# Output of a DFT surrogate for possibly hypothetical materials

Within ML-r2SCAN, the PdH/CdS(0001) interface is found to have an interface energy per unit area of 0.26 J/m².

the NbNi<sub>3</sub>/Ge(100) interface was studied in ML-r2SCAN, where its interface energy per unit area equals 0.76 J/m².

Rh2Sn on Cd2SeTe(001) was studied in ML-r2SCAN, where its interface energy per unit area equals 0.75 J/m².

Within ML-r2SCAN, V3Pd on GaP(001) is found to have an interface energy per unit area of 0.17 J/m².

Within ML-r2SCAN, the Yb<sub>3</sub>Si<sub>5</sub>/3C-SiC(100) interface is found to have an interface energy per unit area of 2.03 J/m².

Within ML-r2SCAN, the FeZn<sub>13</sub>/SiGe(110) interface is found to have an interface energy per unit area of 0.93 J/m².

Within ML-r2SCAN, the ZrOs<sub>2</sub>/InGaAs<sub>2</sub>(110) interface is found to have an interface energy per unit area of 0.62 J/m².

Within ML-r2SCAN, the Sc<sub>2</sub>Pt/Cd<sub>2</sub>SeTe(110) interface is found to have an interface energy per unit area of -0.59 J/m².